Machine-learned estimates follow: all values approximate what the named method would give, and none is a calculation or measurement. Some random noise has been added.

In surrogate r2SCAN, the relaxed separation work associated with NiAl(110) deposited over H at 3/4 monolayer coverage on B-ended ZrB2(0001) (aluminium diboride structure) (remark: not checked against measurements) is 0.55 J/m2.
The surrogate r2SCAN data give the interface segregation energy (referenced to the dopant inside the semiconductor, negative if the best interface site attracts it) for the Mn_i defect at the interface between C49-TiSi2 (C49) and Ge(111) (remark: an idealized interface) as about -2.6 eV.
This section concerns AlAs (F-43m) with a single Ti atom replacing Al sitting right next to one Na atom in an interstitial position, whose pair stabilization energy (energy saved by combining two neutral defects into a neutral complex) in surrogate HSE06 is 0.5 eV.
The predicted minimum segregation energy (interface minus semiconductor interior, at the most favourable site) for an extra C atom between lattice sites at the boundary between Si(111) and a film of W5Si3 (remark: an idealized interface), using surrogate r2SCAN, is -1.7 eV.
Applied to the 1NN complex of the Bi_Si substitutional defect with Fe on the Ge sublattice in SiGe, ordered as zinc blende (the real alloy is random) (remark: all defects neutral), surrogate HSE06 gives the binding energy as about 1.1 eV.
In the surrogate HSE06 description of Al occupying one Si site directly beside one Cl atom in an interstitial position in Si, the binding energy (separated minus paired, all defects neutral) is 1.14 eV.
Surrogate r2SCAN | Mo at an interstitial site at the plane of contact between Zr5Ge3 and Si(111) (remark: an idealized interface) | segregation energy (minimum dopant energy over interface sites minus its energy within the semiconductor) | -2.8 eV
Surrogate r2SCAN+rVV10 relaxed work of separation (cost per unit area of detaching the film, with the impurity on the more favourable face) for the Cr(110)/Ta-ended tungsten carbide-type TaN(0001) stack with O at a dose of 1.0e15 cm^-2 between the layers (remark: this method has passed no lab check, and failed one on pairs that react): 1.74 J/m2.
